Properties predicted by machine learning for known or invented materials:

IrCoZrSc (P2/m) by ML-r²SCAN => predicted E_gap 0.00 eV
Pt₂IrCo₂ (R3̄m) by ML-r²SCAN => predicted E_gap 0.00 eV